Estimated by a model fitted to DFT

film of P-4m2 Si3Ge(110) [diamond structure (100)] on P4/nmm Bi2OS2(001) by ML-r2SCAN+rVV10 => work of separation W_sep 1.21 J/m2
R-3m PtTe(0001) on Fm-3m Co2FeAl(100) by ML-r2SCAN+rVV10 => work of separation W_sep 2.21 J/m2
film of P4/nmm InBi(001) on P-3m1 Pd3P2S8(0001) by ML-r2SCAN+rVV10 (remark: this method failed a lab check: work of separation) => work of separation W_sep 0.16 J/m2
film of Im-3m Nb(110) on P63/mmc Sr(0001) by ML-r2SCAN+rVV10 => work of separation W_sep 1.79 J/m2
Im-3m W(111) on Fd-3m TiW(100) [bcc (100)] by ML-r2SCAN+rVV10 => work of separation W_sep 5.19 J/m2
film of Pm-3n Mo3Ga(110) on R-3m SrCN2(01-12) by ML-r2SCAN+rVV10 (remark: this method failed a lab check: work of separation) => work of separation W_sep 1.72 J/m2
R-3m Ti5Al2C3(0001) on Pnma CaTiO3(100) by ML-r2SCAN+rVV10 (remark: this method failed a lab check: work of separation) => work of separation W_sep 2.94 J/m2
P-3m1 La2O2S(0001) on I41/amd TbAsO4(100) by ML-r2SCAN+rVV10 => work of separation W_sep 1.03 J/m2
film of Cmcm YGe3(010) on R-3m CuRhO2(01-12) by ML-r2SCAN+rVV10 (remark: this method failed a lab check: work of separation) => work of separation W_sep 3.25 J/m2
Fm-3m CaS(100) on I-4 Cu2ZnGeTe4(001) by ML-r2SCAN+rVV10 => work of separation W_sep 0.53 J/m2
film of Fm-3m SrF2(110) on F-43m CdS(100) by ML-r2SCAN+rVV10 => work of separation W_sep 0.69 J/m2
Pnnm Zr2Se(110) on C2/m Hf2Te(100) by ML-r2SCAN+rVV10 => work of separation W_sep 2.16 J/m2
P4/nmm TaMoN(001) on I4/mmm SrGa4(112) by ML-r2SCAN+rVV10 => work of separation W_sep 1.43 J/m2
film of P42/mnm Ti2N(110) on F-43m AlP(110) by ML-r2SCAN+rVV10 (remark: this method failed a lab check: work of separation) => work of separation W_sep 2.98 J/m2
film of Pnma TiSi(210) on Fd-3m YNi2(100) by ML-r2SCAN+rVV10 => work of separation W_sep 3.24 J/m2
film of C2/m Nb2Se(100) on Fm-3m NbC(100) by ML-r2SCAN+rVV10 => work of separation W_sep 2.23 J/m2